formula, theory, remark, hole barrier from the first layer into the second [eV]
"In0.25Al0.75As0.75P0.25/AlxGa1−xAs (x = 0.75) heterojunction, (001) orientation, at the in-plane lattice constant of GaP", ML-HSE06 + SOC, this method failed a lab check, -0.03
In0.25Ga0.75As/In0.4375Al0.5625As0.625P0.375 on In0.25Ga0.75As(001), ML-HSE06 + SOC, this method failed a lab check, 0.46
"Al0.0625Ga0.9375As0.25P0.75/GaP heterojunction, (001) orientation, at the in-plane lattice constant of AlAs", ML-HSE06 + SOC, this method failed a lab check, 0.04
"CdxMg1−xTe (x = 0.9375)/CdTe heterojunction, (110) orientation, at the in-plane lattice constant of GaSb", ML-HSE06 + SOC, this method failed a lab check, -0.04
"GaSb/In0.125Ga0.875As0.3125Sb0.6875 heterojunction, (110) orientation, at the in-plane lattice constant of GaSb", ML-HSE06 + SOC, this method failed a lab check, 0.09
GaN/Cd0.1875Zn0.8125O on Al0.1875Ga0.8125N(10−10), ML-HSE06 + SOC, this method failed a lab check, -0.18
"Zn0.5Cd0.5S0.1875Se0.5625Te0.25/InxGa1−xP (x = 0.875) heterojunction, (110) orientation, at the in-plane lattice constant of InAs0.25P0.75", ML-HSE06 + SOC, this method failed a lab check, -0.20
"AlAs1−xPx (x = 0.6875)/In0.375Ga0.625As0.5625P0.4375 heterojunction, (001) orientation, at the in-plane lattice constant of GaAs", ML-HSE06 + SOC, this method failed a lab check, -0.67
"InxGa1−xAs (x = 0.3125)/AlP1−xSbx (x = 0.625) heterojunction, (110) orientation, at the in-plane lattice constant of InP", ML-HSE06 + SOC, this method failed a lab check, 0.05
"Ge/GaAs1−xPx (x = 0.6875) heterojunction, (001) orientation, at the in-plane lattice constant of Si0.875Ge0.125", ML-HSE06 + SOC, this method failed a lab check, 0.99
"InxGa1−xAs (x = 0.75)/InxAl1−xAs (x = 0.625) heterojunction, (001) orientation, at the in-plane lattice constant of GaSb", ML-HSE06 + SOC, this method failed a lab check, 0.15
"ZnxCd1−xS (x = 0.625)/MgS heterojunction, (001) orientation, at the in-plane lattice constant of GaAs", ML-HSE06 + SOC, this method failed a lab check, 1.05
"InP/CdS1−xSex (x = 0.1875) heterojunction, (001) orientation, at the in-plane lattice constant of GaAs", ML-HSE06 + SOC, this method failed a lab check, 0.82
"InxGa1−xAs (x = 0.375)/InP heterojunction, (001) orientation, at the in-plane lattice constant of GaSb", ML-HSE06 + SOC, this method failed a lab check, 0.45
"InxAl1−xAs (x = 0.625)/InxGa1−xP (x = 0.3125) heterojunction, (001) orientation, at the in-plane lattice constant of AlAs0.625Sb0.375", ML-HSE06 + SOC, this method failed a lab check, 0.05
"In0.25Al0.0625Ga0.6875As/Al0.4375Ga0.5625As0.75P0.25 heterojunction, (001) orientation, at the in-plane lattice constant of AlAs", ML-HSE06 + SOC, this method failed a lab check, 0.37
CdSe/CdS0.0625Te0.9375 on CdSe0.1875Te0.8125(110), ML-HSE06 + SOC, this method failed a lab check, -0.53
"InxAl1−xAs (x = 0.75)/InxGa1−xAs (x = 0.6875) heterojunction, (001) orientation, at the in-plane lattice constant of Al0.8125Ga0.1875Sb", ML-HSE06 + SOC, this method failed a lab check, -0.16
"InxGa1−xAs (x = 0.9375)/In0.5Al0.5As0.75P0.25 heterojunction, (001) orientation, at the in-plane lattice constant of GaAs0.125Sb0.875", ML-HSE06 + SOC, this method failed a lab check, 0.19
"InSb/Hg0.375Cd0.625Se0.5625Te0.4375 heterojunction, (110) orientation, at the in-plane lattice constant of InSb", ML-HSE06 + SOC, this method failed a lab check, 0.61
"AlxGa1−xAs (x = 0.375)/GaAs1−xSbx (x = 0.125) heterojunction, (001) orientation, at the in-plane lattice constant of GaAs", ML-HSE06 + SOC, this method failed a lab check, -0.44
"InxGa1−xAs (x = 0.125)/In0.3125Al0.5625Ga0.125P heterojunction, (001) orientation, at the in-plane lattice constant of GaAs", ML-HSE06 + SOC, this method failed a lab check, 0.80
GaSb/In0.8125Al0.0625Ga0.125As on InP(110), ML-HSE06 + SOC, this method failed a lab check, 0.80
"AlxGa1−xN (x = 0.1875)/InxAl1−xN (x = 0.25) heterojunction, (10−10) orientation, at the in-plane lattice constant of GaN", ML-HSE06 + SOC, this method failed a lab check, 0.09